Estimated by a model fitted to DFT

* P42/mnm IrO2(101) on P6/mmm ZrB2(11-20): estimated r2SCAN+rVV10 interfacial work of separation 4.1 J m⁻²
* PtGe(001) [Pnma] on Hf(10-11) [P6_3/mmc]: estimated r2SCAN+rVV10 interfacial work of separation 4 J m⁻²